Estimated by a model fitted to DFT

film of SrTl (100) on SrF$_2$ (110) / ML-r2SCAN+rVV10 (remark: this method failed a lab check: work of separation) / work per unit area to separate the interface into two free surfaces 0.76 J/m²
film of YPt$_2$ (110) on RhSi (110) / ML-r2SCAN+rVV10 / work per unit area to separate the interface into two free surfaces 3.3 J/m²
film of NbPd$_3$ (112) on InBi (102) / ML-r2SCAN+rVV10 / work per unit area to separate the interface into two free surfaces 2.04 J/m²
film of monoclinic MoO$_2$ (100) on ScAlN$_2$ (100) [wurtzite (11-20)] / ML-r2SCAN+rVV10 (remark: this method failed a lab check: work of separation) / work per unit area to separate the interface into two free surfaces 2.89 J/m²
film of Cu (110) on AlPO$_4$ (10$\bar{1}$0) / ML-r2SCAN+rVV10 (remark: this method failed a lab check: work of separation) / work per unit area to separate the interface into two free surfaces 0.65 J/m²
film of ZnTe (110) on RbSmO$_2$ (10$\bar{1}$4) / ML-r2SCAN+rVV10 / work per unit area to separate the interface into two free surfaces 0.46 J/m²
film of tetragonal MoO$_2$ (100) on ZrN (100) / ML-r2SCAN+rVV10 / work per unit area to separate the interface into two free surfaces 2.29 J/m²
Im-3m V(100) on Pnma ZrPtGe(100) / ML-r2SCAN+rVV10 / work per unit area to separate the interface into two free surfaces 3.77 J/m²
film of PtSn (10$\bar{1}$1) on Hf$_2$S (10$\bar{1}$0) / ML-r2SCAN+rVV10 / work per unit area to separate the interface into two free surfaces 2.67 J/m²
Pna21 BeSiN2(010) on R-3c AlF3(11-20) / ML-r2SCAN+rVV10 / work per unit area to separate the interface into two free surfaces 1.5 J/m²
film of SmSF (001) on Sr$_2$ZnN$_2$ (001) / ML-r2SCAN+rVV10 / work per unit area to separate the interface into two free surfaces 1.03 J/m²
film of Cu (111) on La$_2$O$_2$Te (103) / ML-r2SCAN+rVV10 (remark: this method failed a lab check: work of separation) / work per unit area to separate the interface into two free surfaces 1.19 J/m²